The following values are all machine-learning estimates of the named functional's results, rather than calculations or measurements. Some random noise has been added.

The surrogate HSE functional places the neutral-state binding energy for the N_Se substitutional defect next to the palladium adatom in 1L WSe2 at 2.50 eV.
Q: What is the surrogate r²SCAN best-site segregation energy for an extra nitrogen atom between lattice sites at the Yb3Ge5/Si(111) interface (remark: an idealized interface)? A: -2.56 eV.
Entry for an interstitial aluminum atom at the interface of TiAl3 (D022) on Si(001) (remark: an idealized interface): surrogate r²SCAN segregation energy = -1.74 eV.
Surrogate r²SCAN segregation energy (final minus initial energy as the dopant leaves the semiconductor interior for the best interface site) for an interstitial zirconium atom in the interfacial region of Nb3Ge/SiGe(110) (remark: an idealized interface): -2.8 eV.
The value we adopt for the surrogate HSE binding energy (positive if they attract) (between neutral defects) of the Ag_Ge–Auᵢ center in α-germanium is 1.17 eV.
